Neural-network predictions for materials that may not exist (not simulated directly)

Cs2NdZr15W6O44 (space group #81)
functional: ML-r²SCAN
bulk modulus: 108 GPa

PbC2NH8I2Br (space group P1), (111) surface
functional: ML-RPBE
nitrogen adsorption energy calculated with the RPBE functional: 2.4 eV

a-Sr0.5Si0.43Al0.07O1.47
functional: ML-r2SCAN+rVV10
remark: a learned potential made the glass
mass density: 3.6 g/cm3

Mo-terminated Mo2B (001)–Ni (001) interface
functional: ML-r2SCAN+rVV10
remark: this method failed a lab check
ideal work of separation (W_sep): 5.4 J/m²

Cs3Mg2H7 (space group #46)
functional: ML-r2SCAN+rVV10
predicted bandgap: 3.5 eV

Li2Hg2ThS4 (space group #12)
functional: ML-r²SCAN
valence-band hole effective mass: 1.0 m_e

P4/mmm NbIr(101) on P21/m Pt6Si5(001), fit 2
functional: ML-r2SCAN+rVV10
remark: this method failed a lab check
separation work: 4.2 J/m²

ZrO2 (001) (P42/nmc) on top of LaOS (201) (Cmce)
functional: ML-r2SCAN+rVV10
remark: this method failed a lab check
separation work: 1.2 J/m²

TlGdS2 (space group #166), Gd–Tl antisite pair, charge: 0
functional: ML-r2SCAN+rVV10
energy cost of swapping two nearby atoms: 2.0 eV

Sm2CaO4 (space group #139)
functional: ML-r2SCAN and HSE06
ε_∞: 3.8

GaAu3N4 (space group #8), Au–Ga antisite pair, charge: 0
functional: ML-r²SCAN
energy cost of swapping two nearby atoms: 2.5 eV

RaSr4O5 (space group #12), Ra–Sr antisite pair, charge: 0
functional: ML-r²SCAN
energy cost of swapping two nearby atoms: 0.0 eV

a-As0.43Sb0.24S0.17Si0.09Te0.07
functional: an ML model of a learned potential
mass density: 4.6 g/cm3

kesterite-type Ag2ZnGeSe4, Dy on the Zn site
functional: ML-r2SCAN with HSE06 band edges
remark: further charges may be stable; 4f levels left out
(-/0) thermodynamic transition level above the valence band edge: 1.4 eV

Sr4Sn11TcO16 (space group #6)
functional: ML-HSE06
predicted bandgap: 1.8 eV

Tl(0001) on TiC(110) (rock salt structure)
functional: ML-r2SCAN+rVV10
remark: this method failed a lab check
ideal work of separation (W_sep): 1.9 J/m²

Ti5Ge2Si (space group I4/mcm), (111) surface
functional: ML-r²SCAN
E_surf: 2.1 J/m²

Sc2Si2Mo (space group C2/m)
functional: ML-r2SCAN, quasi-harmonic to first order
direction-averaged linear expansion coefficient α_L(300 K) computed with the r2SCAN functional: 8 10⁻⁶/K

Mg8(SeO4)(SO4)7 (space group Cm)
functional: ML-r2SCAN0
ΔH_f: -2.0 eV per atom

amorphous hafnium aluminum zirconium oxynitride (Hf0.43Al0.29Zr0.28O0.063N1.195)
functional: ML-r²SCAN
remark: a learned potential made the glass
ε(0): 24

Sr0.5Ca0.5HfO3/La0.5Y0.5ScO3 on Sr0.5Ca0.5Zr0.25Ti0.75O3(001)
functional: an ML model of a dielectric-dependent hybrid + SOC
remark: this method failed a lab check
conduction band step from Sr0.5Ca0.5HfO3 to La0.5Y0.5ScO3: 0.5 eV

RbTiCdAs2 (space group #119)
functional: ML-r²SCAN
ΔH_f: -0.6 eV per atom

I-42d AgInS2(101) on I4/m Ga2Te5(100)
functional: ML-r2SCAN+rVV10 with HSE06 band edges
valence band step from Ga2Te5 to AgInS2: 0.0 eV

crystalline HfLu on a-Al2O3
functional: ML-r²SCAN
remark: a learned potential made the glass
work per unit area to separate the interface without relaxation: 4.5 J/m²

Gd12Si2GeO24 (space group Pnma), (110) surface, from the bulk band edges
functional: ML-HSE06
ionization energy: 5.7 eV

Cu2Mo3Al5 (space group C2/m)
functional: ML-r²SCAN
ΔH_f: -0.3 eV per atom

Cu2CdSiSe4 (space group #121), Cu vacancy (V_{Cu}) diffusion, ion charge: 1, path: the easiest
functional: ML-r2SCAN+rVV10 on a learned potential's paths
E_m: 0.9 eV

Ti4Mn8Fe3Si3 (space group Cmm2)
functional: ML-r²SCAN
bare plasma frequency ω_pl: 1.6 eV

Li3PO4 (100) (Pnma) on top of Si2N2O (110) (Cmc21)
functional: ML-r2SCAN+rVV10
remark: this method failed a lab check
separation work: 1.7 J/m²

ordered Al0.5Ga0.5Se2 (space group #12)
functional: ML-r2SCAN+rVV10
orientation-averaged linear expansion coefficient α(300 K): 15 10⁻⁶/K

KTaO3/LaY0.75In0.25O3 interface, pseudomorphic on PrScO3(001)
functional: an ML model of a dielectric-dependent hybrid + SOC
remark: this method failed a lab check
conduction band step from KTaO3 to LaIn0.25Y0.75O3: 2.7 eV

a-Zn0.78In0.16Nb0.06O1.17
functional: ML-r2SCAN+rVV10
remark: a learned potential made the glass
mass density: 5.8 g/cm3